{"compound": "crystalline GaSn on amorphous ZrO2", "method": "ML-r2SCAN meta-GGA", "remark": "a learned potential made the glass; this method failed a lab check", "effective work function (EWF) [eV]": 4.1}
{"compound": "crystalline Ni3Tc/ZrO2, interfacial oxygen 4.5 nm⁻²", "method": "ML-r2SCAN meta-GGA", "remark": "a learned potential made the glass; this method failed a lab check", "effective work function (EWF) [eV]": 4.9}
{"compound": "Zr3Y/SiO2", "method": "ML-r2SCAN meta-GGA", "remark": "a learned potential made the glass; this method failed a lab check", "effective work function (EWF) [eV]": 3.4}
{"compound": "Bi3W on amorphous HfO2 with 4.5 O/nm² between them", "method": "ML-r2SCAN meta-GGA", "remark": "a learned potential made the glass; this method failed a lab check", "effective work function (EWF) [eV]": 4.7}
{"compound": "crystalline Pd3Sc/ZrO2, interfacial oxygen 4.5 nm⁻²", "method": "ML-r2SCAN meta-GGA", "remark": "a learned potential made the glass; this method failed a lab check", "effective work function (EWF) [eV]": 4.6}
{"compound": "MnRu/HfO2", "method": "ML-r2SCAN meta-GGA", "remark": "a learned potential made the glass; this method failed a lab check", "effective work function (EWF) [eV]": 4.3}
{"compound": "Pt3Cr/Al2O3", "method": "ML-r2SCAN meta-GGA", "remark": "a learned potential made the glass; this method failed a lab check", "effective work function (EWF) [eV]": 5.1}
{"compound": "Re3Fe/ZrO2", "method": "ML-r2SCAN meta-GGA", "remark": "a learned potential made the glass; this method failed a lab check", "effective work function (EWF) [eV]": 4.3}
{"compound": "crystalline W3Os/Al2O3", "method": "ML-r2SCAN meta-GGA", "remark": "a learned potential made the glass; this method failed a lab check", "effective work function (EWF) [eV]": 4.6}
{"compound": "HfTi on amorphous ZrO2 with 7 O/nm² between them", "method": "ML-r2SCAN meta-GGA", "remark": "a learned potential made the glass; this method failed a lab check", "effective work function (EWF) [eV]": 3.6}
{"compound": "crystalline Ni3Al/ZrO2", "method": "ML-r2SCAN meta-GGA", "remark": "a learned potential made the glass; this method failed a lab check", "effective work function (EWF) [eV]": 4.2}
{"compound": "Pb3Ta on amorphous HfSiO4", "method": "ML-r2SCAN meta-GGA", "remark": "a learned potential made the glass; this method failed a lab check", "effective work function (EWF) [eV]": 4.3}
{"compound": "largely disordered NiZr on amorphous Al2O3 with 4.5 O/nm² between them", "method": "ML-r2SCAN meta-GGA", "remark": "a learned potential made the glass; this method failed a lab check", "effective work function (EWF) [eV]": 3.7}
{"compound": "largely disordered Cd/Al2O3", "method": "ML-r2SCAN meta-GGA", "remark": "a learned potential made the glass; this method failed a lab check", "effective work function (EWF) [eV]": 3.9}
{"compound": "crystalline NbRhC2/Al2O3, interfacial oxygen 2 nm⁻²", "method": "ML-r2SCAN meta-GGA", "remark": "a learned potential made the glass; this method failed a lab check", "effective work function (EWF) [eV]": 4.2}
{"compound": "BeTi/HfO2", "method": "ML-r2SCAN meta-GGA", "remark": "a learned potential made the glass; this method failed a lab check", "effective work function (EWF) [eV]": 3.6}